Regarding RbMgH10Ru2Pd4O22, its ML-estimated volume per atom is 13.0 Å³ per atom.
Regarding LiScTe2O6, its ML-estimated band gap is 3.81 electron volts.